Estimates, from a fitted model

Columns: ML-estimated band gap energy [eV]; ML-estimated tensile modulus [gigapascals]; ML-estimated isotropic shear modulus [GPa]; ML-estimated Debye temperature [K]; ML-estimated melting point [K]
O0.042Si0.042Ge0.891Sn0.025 0.65, 90, 39.0, 321, 871
La0.8Bi0.5Mn0.2Fe0.5O3.09 1.92, 130, 49.1, 353, 1638
AlBrO 6.38, 66, 27.1, 321, 1148
CaAg2Ta2O7 3.33, 160, 63, 370, 1654
NaCu2SbS4 1.57, 49, 18.5, 273, 909
B2H8SeS2Br2N4 3.30, 18, 6.9, 223, 474
H5V0.15As2.85O10 (space group P-1) 3.58, 57, 22.1, 377, 615
Ag2Ge2Hg3Se8 1.23, 40, 15.1, 161, 931
SrB5.8La0.2H8O14 6.79, 59, 23.7, 464, 795
Pb2BiSb0.85Cr0.15O6 2.55, 78, 30.3, 242, 1214
Ba3Sc2Cu2S2O5 3.00, 120, 46.8, 348, 1776
K2Si2Hg3Te8 1.47, 23, 9.2, 125, 785
Ag0.55Al1.45Se1.9 2.72, 48, 18.3, 229, 1248
CeCu0.01Ag1.74Sb5.75Te11 0.33, 44, 16.9, 161, 880
CaZrSeF 0.97, 110, 45.3, 337, 1746
SrSiAs0.8N1.2 2.02, 100, 41.9, 354, 1611
La10S14O 2.81, 80, 32.6, 281, 1924
LiMnN 1.61, 160, 65, 566, 1392
Ba2Ag0.98Pt0.02Si3 0.13, 77, 31.4, 278, 1437
BaCe2S4 2.13, 79, 31.4, 267, 2062
Tm6GeSeS10 2.34, 90, 34.8, 280, 1631
Ba3Bi2TeS9 1.58, 47, 18.8, 206, 1125
Cs2SeI6 1.30, 15, 5.7, 103, 714
GaSiAg9SnS10 1.79, 36, 13.6, 186, 1051